Surrogate-model predictions

| compound | space group | case | method | remark | transition level below conduction band (+1/0) [eV] |
|---|---|---|---|---|---|
| monoclinic zirconium dioxide | P2<sub>1</sub>/c | complex of substitutional titanium on the zirconium site and substitutional tungsten on the zirconium site | estimated HSE06 | shallow levels aren't counted | 1.73 |